Surrogate-model predictions

ML-estimated HSE06 run on zinc-blende indium monophosphide (#216), Nb(In)-v(In) complex finished: binding energy for Nb(In) (q = +2) + v(In) (q = -1) -> (Nb(In)–v(In)) (q = +1) (energy released on pairing) = 1 eV
estimated HSE06 run on wurtzite GaN (P63mc), F on N's site next to interstitial Co finished: binding energy for F(N) (q = 0) + Co(i) (q = +1) -> (F(N)–Co(i)) (q = +1) (energy released on pairing) = 0.84 eV
surrogate HSE06 run on diamond cubic elemental silicon, v(Si)-Be(i) complex finished: binding energy for Fermi energy at mid-gap (energy released on pairing) = 2.3 eV
ML-HSE06 run on wurtzite aluminium nitride, Zr(Al)-Fe(i) complex finished: binding energy for Zr(Al) (q = -1) + Fe(i) (q = 0) -> (Zr(Al)–Fe(i)) (q = -1) (energy released on pairing) = 1.05 eV
estimated HSE06 run on HfZrO4 (Pc), Be on Zr's site next to Cd on Zr's site, an ordered alloy finished: binding energy for Be(Zr) (q = 0) + Cd(Zr) (q = 0) -> (Be(Zr)–Cd(Zr)) (q = 0) (energy released on pairing) = 1.53 eV
estimated HSE06 run on 4H-SiC (P63mc), C on Si's site next to interstitial Cl finished: binding energy for C(Si) (q = 0) + Cl(i) (q = +1) -> (C(Si)–Cl(i)) (q = +1) (energy released on pairing) = 1.52 eV
ML-estimated HSE06 run on molybdenite (moly disulfide) (#194), B(Mo)-Br(S) complex finished: binding energy for B(Mo) (q = -3) + Br(S) (q = +1) -> (B(Mo)–Br(S)) (q = -2) (energy released on pairing) = 1.66 eV
ML-predicted HSE06 run on monoclinic zirconium(IV) oxide, Ba(Zr)-La(Zr) complex finished: binding energy for Ba(Zr) (q = -2) + La(Zr) (q = -1) -> (Ba(Zr)–La(Zr)) (q = -3) (energy released on pairing) = -0.09 eV
ML-HSE06 run on bixbyite diindium trioxide, Nb(In)-K(i) complex finished: binding energy for neutral defects (energy released on pairing) = -0.59 eV
ML-HSE06 run on InGaZnO4 (P2/m), Li on Zn's site next to Nb on Ga's site, an ordered alloy finished: binding energy for Fermi energy at the conduction band edge (energy released on pairing) = 0.88 eV
ML-HSE06 run on cuprite (red copper oxide), Li(Cu)-Co(i) complex finished: binding energy for neutral defects (energy released on pairing) = 0.27 eV
estimated HSE06 run on cubic Y2O3 (Ia-3), P on Y's site next to a vacancy of Y finished: binding energy for P(Y) (q = 0) + v(Y) (q = -3) -> (P(Y)–v(Y)) (q = -3) (energy released on pairing) = 0.7 eV
ML-HSE06 run on α-quartz SiO2 (P3221), interstitial N next to interstitial Na finished: binding energy for N(i) (q = -1) + Na(i) (q = -1) -> (N(i)–Na(i)) (q = -2) (energy released on pairing) = 0.19 eV
estimated HSE06 run on diamond-cubic germanium, Nb at a substitutional site complexed with a vanadium interstitial finished: binding energy for Fermi energy at mid-gap (energy released on pairing) = 0.52 eV
estimated HSE06 run on cubic boron monoarsenide, Be(B)-K(B) complex finished: binding energy for Be(B) (q = -1) + K(B) (q = 0) + 2 h⁺ -> (Be(B)–K(B)) (q = +1) (energy released on pairing) = 0.74 eV
ML-predicted HSE06 run on alpha-Al2O3 (R-3c), Cl on O's site next to interstitial F finished: binding energy for neutral defects (energy released on pairing) = 7.3 eV
ML-estimated HSE06 run on beta-gallium sesquioxide (#12), C(i)-C(i) complex finished: binding energy for C(i) (q = 0) + C(i) (q = 0) -> (C(i)–C(i)) (q = 0) (energy released on pairing) = 2.05 eV
surrogate HSE06 run on rutile (titanium(IV) oxide), P(Ti)-Se(O) complex finished: binding energy for P(Ti) (q = +1) + Se(O) (q = +4) -> (P(Ti)–Se(O)) (q = +5) (energy released on pairing) = 0.56 eV
surrogate HSE06 run on zinc-blende ZnS (F-43m), interstitial K next to interstitial vanadium (V, which isn't a vacancy) finished: binding energy for K(i) (q = +1) + vanadium(i) (q = +1) -> (K(i)–vanadium(i)) (q = +2) (energy released on pairing) = -0.13 eV
surrogate HSE06 run on sinoite (disilicon dinitride oxide), Sr(Si)-Cr(i) complex finished: binding energy for Sr(Si) (q = -2) + Cr(i) (q = +1) -> (Sr(Si)–Cr(i)) (q = -1) (energy released on pairing) = 2.4 eV
estimated HSE06 run on tetragonal strontium titanium trioxide (#140), Mg(Ti)-N(O) complex finished: binding energy for neutral defects (energy released on pairing) = 2.21 eV
surrogate HSE06 run on monoclinic hafnium(IV) oxide (#14), Li(Hf)-v(O) complex finished: binding energy for Li(Hf) (q = 0) + v(O) (q = +2) -> (Li(Hf)–v(O)) (q = +2) (energy released on pairing) = 1.25 eV
ML-HSE06 run on rhombohedral lanthanum aluminium oxide (#167), As(La)-W(La) complex finished: binding energy for As(La) (q = -2) + W(La) (q = 0) -> (As(La)–W(La)) (q = -2) (energy released on pairing) = 0.94 eV
estimated HSE06 run on h-boron nitride, Sr(B)-Sr(B) complex finished: binding energy for Sr(B) (q = -1) + Sr(B) (q = -1) -> (Sr(B)–Sr(B)) (q = -2) (energy released on pairing) = 0.2 eV
estimated HSE06 run on β-trisilicon tetranitride, Sn(Si)-v(N) complex finished: binding energy for neutral defects (energy released on pairing) = 1.97 eV
surrogate HSE06 run on 2H-tungsten(IV) sulfide (#194), In(W)-v(S) complex finished: binding energy for neutral defects (energy released on pairing) = 0.58 eV
estimated HSE06 run on ZB gallium monoarsenide, Li(Ga)-Sn(Ga) complex finished: binding energy for Li(Ga) (q = -2) + Sn(Ga) (q = +1) -> (Li(Ga)–Sn(Ga)) (q = -1) (energy released on pairing) = 0.6 eV
ML-estimated HSE06 run on sphalerite zinc telluride, P(Te)-Zr(Zn) complex finished: binding energy for P(Te) (q = -1) + Zr(Zn) (q = +2) -> (P(Te)–Zr(Zn)) (q = +1) (energy released on pairing) = 0.9 eV
ML-predicted HSE06 run on zinc-blende CdTe (F-43m), In on Cd's site next to interstitial F finished: binding energy for Fermi energy at the conduction band edge (energy released on pairing) = 0.43 eV
ML-estimated HSE06 run on cubic diamond (carbon), Sn(C)-F(i) complex finished: binding energy for Sn(C) (q = 0) + F(i) (q = -1) -> (Sn(C)–F(i)) (q = -1) (energy released on pairing) = 0.04 eV
surrogate HSE06 run on tetragonal ZrSiO4 (zirconium(IV) silicate) (#141), S(O)-Zn(Zr) complex finished: binding energy for S(O) (q = +4) + Zn(Zr) (q = 0) -> (S(O)–Zn(Zr)) (q = +4) (energy released on pairing) = 3.7 eV
ML-estimated HSE06 run on zinc-blende GaSb (F-43m), interstitial Cr next to interstitial Ga finished: binding energy for Fermi energy at the conduction band edge (energy released on pairing) = 0.65 eV